Predictions of a model fitted to DFT for possibly hypothetical materials.

Task: estimate the ML-r2SCAN+rVV10 with HSE06 band edges result for BeSiN2(100) (Pna2_1)/MgGeAs2(001) (I-42d).
Answer: valence offset (film less substrate) -2.4 eV

Q: What does ML-r2SCAN+rVV10 with HSE06 band edges give for Fm-3m PbF2(110) on I-42d ZnSnAs2(110)?
A: The valence offset (film less substrate) is -3.2 eV.

Task: estimate the ML-r2SCAN+rVV10 with HSE06 band edges result for P3221 SiO2(10-10) on R-3m RbDyS2(10-11) (remark: 4f levels left out).
Answer: valence offset (film less substrate) -3.3 eV

Task: estimate the ML-r2SCAN+rVV10 with HSE06 band edges result for R-3m RbYS2(10-14) on R-3 ZnTiO3(0001).
Answer: valence offset (film less substrate) 1.8 eV

Q: What does ML-r2SCAN+rVV10 with HSE06 band edges give for Li2Te(110) (Fm-3m)/Ca2Ta2O7(110) (Fd-3m)?
A: The valence offset (film less substrate) is 1.7 eV.

Q: What does ML-r2SCAN+rVV10 with HSE06 band edges give for NiO(100) (Fm-3m)/NaYS2(0001) (R-3m)?
A: The valence offset (film less substrate) is -1.1 eV.

Q: What does ML-r2SCAN+rVV10 with HSE06 band edges give for CdSnAs2(110) (I-42d)/GaN(111)A (F-43m), fit 2?
A: The valence offset (film less substrate) is 1.8 eV.

Q: What does ML-r2SCAN+rVV10 with HSE06 band edges give for AgAlTe2(110) (I-42d)/MgZnTe2(100) (P-4m2) [zincblende (110)]?
A: The valence offset (film less substrate) is 0.3 eV.

Task: estimate the ML-r2SCAN+rVV10 with HSE06 band edges result for Na2S(111) (Fm-3m)/Pb2ZrTiO6(100) (I4mm) [perovskite (110)].
Answer: valence offset (film less substrate) 0.2 eV

Q: What does ML-r2SCAN+rVV10 with HSE06 band edges give for Bi2Se3(0001) (R-3m)/MgV2O6(10-1) (C2/m)?
A: The valence offset (film less substrate) is 2.7 eV.

Task: estimate the ML-r2SCAN+rVV10 with HSE06 band edges result for I-42d MgGeAs2(110) on P63mc InN(10-10).
Answer: valence offset (film less substrate) 0.9 eV

Task: estimate the ML-r2SCAN+rVV10 with HSE06 band edges result for AgGaS2(101) (I-42d)/ZnSe2(110) (Pa-3).
Answer: valence offset (film less substrate) -0.6 eV

Q: What does ML-r2SCAN+rVV10 with HSE06 band edges give for GeO2(110) (P4_2/mnm)/Te2SO7(010) (Pmn2_1)?
A: The valence offset (film less substrate) is 1.1 eV.

Task: estimate the ML-r2SCAN+rVV10 with HSE06 band edges result for P63/mmc Li3As(0001) on P-3m1 La2O2Se(0001).
Answer: valence offset (film less substrate) 1.6 eV

Q: What does ML-r2SCAN+rVV10 with HSE06 band edges give for Ba2BiSbO6(10-14) (R-3)/ZnAl2O4(110) (Fd-3m), fit 2?
A: The valence offset (film less substrate) is 1.5 eV.

Q: What does ML-r2SCAN+rVV10 with HSE06 band edges give for KCl(110) (Fm-3m)/CuInSe2(101) (I-42d)?
A: The valence offset (film less substrate) is -3.1 eV.

Task: estimate the ML-r2SCAN+rVV10 with HSE06 band edges result for HfO2(100) (P4_2/nmc)/Cs2P3(001) (Fmmm).
Answer: valence offset (film less substrate) -4.6 eV

Q: What does ML-r2SCAN+rVV10 with HSE06 band edges give for KYS2(0001) (R-3m)/Ba2SnO4(001) (I4/mmm)?
A: The valence offset (film less substrate) is 1.5 eV.

Task: estimate the ML-r2SCAN+rVV10 with HSE06 band edges result for Ga2O3(100) (C2/m)/CuGaS2(101) (I-42d).
Answer: valence offset (film less substrate) -2.6 eV

Q: What does ML-r2SCAN+rVV10 with HSE06 band edges give for TiO2(101) (I4_1/amd)/ZnP2(001) (P4_32_12)?
A: The valence offset (film less substrate) is -2.7 eV.

Task: estimate the ML-r2SCAN+rVV10 with HSE06 band edges result for RbNdS2(0001) (R-3m)/TlInSe2(211) (I4/mcm) (remark: 4f levels left out).
Answer: valence offset (film less substrate) -0.3 eV

Q: What does ML-r2SCAN+rVV10 with HSE06 band edges give for Ca4As2O(001) (I4/mmm)/ZnSb2O6(101) (P4_2/mnm)?
A: The valence offset (film less substrate) is 2.9 eV.

Task: estimate the ML-r2SCAN+rVV10 with HSE06 band edges result for CrN(100) (Fm-3m)/ZnO(10-10) (P6_3mc).
Answer: valence offset (film less substrate) 1.6 eV

Q: What does ML-r2SCAN+rVV10 with HSE06 band edges give for Ca2SiO4(010) (Pnma)/MoS2(0001) (P6_3/mmc)?
A: The valence offset (film less substrate) is -0.8 eV.

Q: What does ML-r2SCAN+rVV10 with HSE06 band edges give for Ge2ON2(110) (Cmc2_1)/Mg2PN3(100) (Cmc2_1)?
A: The valence offset (film less substrate) is -1.3 eV.

Q: What does ML-r2SCAN+rVV10 with HSE06 band edges give for TeO3(01-12) (R-3c)/PdSe2(001) (Pbca)?
A: The valence offset (film less substrate) is -2.6 eV.

Q: What does ML-r2SCAN+rVV10 with HSE06 band edges give for La2SiO5(010) (P2_1/c)/Ca2SnO4(101) (Pbam)?
A: The valence offset (film less substrate) is -0.1 eV.

Task: estimate the ML-r2SCAN+rVV10 with HSE06 band edges result for Gd2O3(110) (Ia-3)/CdZnTe2(112) (P-4m2) [zincblende (110)] (remark: 4f levels left out).
Answer: valence offset (film less substrate) -1.9 eV

Q: What does ML-r2SCAN+rVV10 with HSE06 band edges give for Li2S(111) (Fm-3m)/Si(111) (Fd-3m), fit 3?
A: The valence offset (film less substrate) is -2.0 eV.

Q: What does ML-r2SCAN+rVV10 with HSE06 band edges give for NaBr(100) (Fm-3m)/BaHCl(001) (P4/nmm)?
A: The valence offset (film less substrate) is -0.9 eV.

Q: What does ML-r2SCAN+rVV10 with HSE06 band edges give for SmSF(001) (P4/nmm)/MoO3(100) (Pnma) (remark: 4f levels left out)?
A: The valence offset (film less substrate) is 2.3 eV.

Q: What does ML-r2SCAN+rVV10 with HSE06 band edges give for TbN(100) (Fm-3m)/LiF(100) (Fm-3m) (remark: 4f levels left out)?
A: The valence offset (film less substrate) is 5.9 eV.